Surrogate-model predictions

[ML-r2SCAN+rVV10] YP(100) [Fm-3m]/SrP(10-10) [P-62m] interface (remark: this method failed a lab check: work of separation): interfacial work of separation = 1 J/m²
[ML-r2SCAN+rVV10] SrHfO3(010) [Pnma]/ZnGa2Te4(100) [I-4] interface: interfacial work of separation = 0.5 J/m²
[ML-r2SCAN+rVV10] Ni(111)/Mo-terminated SrMoO3(001) (cubic perovskite structure) (remark: this method has passed no lab check, and failed one on pairs that react): interfacial work of separation = 2.5 J/m²
[ML-r2SCAN+rVV10] VTc(100) [Pm-3m]/Lu(10-10) [P63/mmc] interface: interfacial work of separation = 4.5 J/m²